formula; theory; remark; result
SrHfO₃/BaTi₀.₇₅Ge₀.₂₅O₃ heterostructure, pseudomorphic on Ba₀.₅Pb₀.₅TiO₃(001); an ML model of a dielectric-dependent hybrid with spin–orbit coupling; this method failed a lab check; electron barrier from SrHfO₃ into BaTi₀.₇₅Ge₀.₂₅O₃ -2.36 eV
β-Al0.75In0.25GaO3/β-Lu0.5In0.25Sc1.25O3 on β-Al1.25In0.5Ga0.25O3(010); an ML model of a dielectric-dependent hybrid with spin–orbit coupling; this method failed a lab check; electron barrier from β-Al₀.₇₅In₀.₂₅GaO₃ into β-Lu₀.₅In₀.₂₅Sc₁.₂₅O₃ 0.99 eV
YGa0.75Lu0.25O3/YScO3 on NdGaO3(001); an ML model of a dielectric-dependent hybrid with spin–orbit coupling; this method failed a lab check; electron barrier from YGa₀.₇₅Lu₀.₂₅O₃ into YScO₃ 0.66 eV
β-AlGaO3/β-AlIn0.25Ga0.75O3 on β-Al0.5Ga1.5O3(001); an ML model of a dielectric-dependent hybrid with spin–orbit coupling; this method failed a lab check; electron barrier from β-AlGaO₃ into β-AlIn₀.₂₅Ga₀.₇₅O₃ -0.41 eV